At the ML-r2SCAN+rVV10 with HSE06 band edges level, monolayer GeS on Ni(111) (remark: this method failed a lab check) shows an electron barrier of 0.93 eV. At the ML-r2SCAN+rVV10 with HSE06 band edges level, GaSe monolayer in contact with Ca$_{2}$N (remark: this method failed a lab check) shows an electron barrier of 0.59 eV. At the ML-r2SCAN+rVV10 with HSE06 band edges level, GaS monolayer in contact with Os (10$\bar{1}$0) (remark: this method failed a lab check) shows an electron barrier of 0.90 eV. At the ML-r2SCAN+rVV10 with HSE06 band edges level, ZrS$_{2}$ monolayer in contact with Td-MoTe$_{2}$ (remark: this method failed a lab check) shows an electron barrier of 0.27 eV. At the ML-r2SCAN+rVV10 with HSE06 band edges level, SnS monolayer in contact with ZrSiSe (remark: this method failed a lab check) shows an electron barrier of 1.71 eV. At the ML-r2SCAN+rVV10 with HSE06 band edges level, ZrS$_{3}$ monolayer in contact with Cd (10$\bar{1}$0) (remark: this method failed a lab check) shows an electron barrier of 0.05 eV. According to ML-r2SCAN+rVV10 with HSE06 band edges, monolayer Bi2Se3 on Rh(111) (remark: this method failed a lab check) has an electron barrier of -0.66 eV. According to ML-r2SCAN+rVV10 with HSE06 band edges, monolayer GeS on Pt(111) (remark: this method failed a lab check) has an electron barrier of 1.17 eV. At the ML-r2SCAN+rVV10 with HSE06 band edges level, SnSe$_{2}$ monolayer in contact with Sb (0001) (remark: this method failed a lab check) shows an electron barrier of 0.13 eV. At the ML-r2SCAN+rVV10 with HSE06 band edges level, MoSe$_{2}$ monolayer in contact with ZrSiSe (remark: this method failed a lab check) shows an electron barrier of 1.19 eV. According to ML-r2SCAN+rVV10 with HSE06 band edges, Bi$_{2}$Se$_{3}$ monolayer in contact with Ti (10$\bar{1}$1) (remark: this method failed a lab check) has an electron barrier of -0.48 eV. At the ML-r2SCAN+rVV10 with HSE06 band edges level, α-In$_{2}$Se$_{3}$ monolayer (octahedral In down) in contact with NiTe$_{2}$ (remark: this method failed a lab check) shows an electron barrier of -0.33 eV. At the ML-r2SCAN+rVV10 with HSE06 band edges level, monolayer ZrNCl on CuZn(110) (remark: this method failed a lab check) shows an electron barrier of 0.26 eV. At the ML-r2SCAN+rVV10 with HSE06 band edges level, monolayer SnS2 on Cu(111) (remark: this method failed a lab check) shows an electron barrier of 0.25 eV. According to ML-r2SCAN+rVV10 with HSE06 band edges, monolayer MoS2 on ZrSiSe (remark: this method failed a lab check) has an electron barrier of 0.81 eV. At the ML-r2SCAN+rVV10 with HSE06 band edges level, monolayer α-In2Se3 (octahedral In down) on As(0001) (remark: this method failed a lab check) shows an electron barrier of -0.32 eV. At the ML-r2SCAN+rVV10 with HSE06 band edges level, monolayer ZrSe2 on Fe(100) (remark: this method failed a lab check) shows an electron barrier of 0.30 eV. At the ML-r2SCAN+rVV10 with HSE06 band edges level, PtSe$_{2}$ monolayer in contact with Cd (10$\bar{1}$0) (remark: this method failed a lab check) shows an electron barrier of 0.68 eV. According to ML-r2SCAN+rVV10 with HSE06 band edges, TiS$_{3}$ monolayer in contact with Sn (100) (remark: this method failed a lab check) has an electron barrier of 0.23 eV. According to ML-r2SCAN+rVV10 with HSE06 band edges, monolayer MoSSe (S side down) on HfSiS (remark: this method failed a lab check) has an electron barrier of 0.48 eV. According to ML-r2SCAN+rVV10 with HSE06 band edges, SnS$_{2}$ monolayer in contact with Mg (0001) (remark: this method failed a lab check) has an electron barrier of 0.50 eV. According to ML-r2SCAN+rVV10 with HSE06 band edges, SnS monolayer in contact with Pd (110) (remark: this method failed a lab check) has an electron barrier of 0.95 eV. According to ML-r2SCAN+rVV10 with HSE06 band edges, monolayer InSe on RhTe2 (remark: this method failed a lab check) has an electron barrier of 0.86 eV. At the ML-r2SCAN+rVV10 with HSE06 band edges level, h-BN monolayer in contact with NbN (100) (remark: this method failed a lab check) shows an electron barrier of 1.30 eV. At the ML-r2SCAN+rVV10 with HSE06 band edges level, PdSe$_{2}$ monolayer in contact with Ag (110) (remark: this method failed a lab check) shows an electron barrier of 0.69 eV. At the ML-r2SCAN+rVV10 with HSE06 band edges level, monolayer MoSe2 on Mg(10-10) (remark: this method failed a lab check) shows an electron barrier of 0.50 eV. At the ML-r2SCAN+rVV10 with HSE06 band edges level, ZrSe$_{2}$ monolayer in contact with CuZn (110) (remark: this method failed a lab check) shows an electron barrier of 0.24 eV. According to ML-r2SCAN+rVV10 with HSE06 band edges, MoSe$_{2}$ monolayer in contact with TiSe$_{2}$ (remark: this method failed a lab check) has an electron barrier of 1.54 eV. According to ML-r2SCAN+rVV10 with HSE06 band edges, monolayer BiOI on Cu3Au(111) (remark: this method failed a lab check) has an electron barrier of -0.45 eV. At the ML-r2SCAN+rVV10 with HSE06 band edges level, monolayer SnS2 on NbSe2 (remark: this method failed a lab check) shows an electron barrier of 0.76 eV. According to ML-r2SCAN+rVV10 with HSE06 band edges, MoSSe monolayer (S side down) in contact with Ni (111) (remark: this method failed a lab check) has an electron barrier of 0.66 eV. According to ML-r2SCAN+rVV10 with HSE06 band edges, PdSe$_{2}$ monolayer in contact with TiSe$_{2}$ (remark: this method failed a lab check) has an electron barrier of 1.61 eV.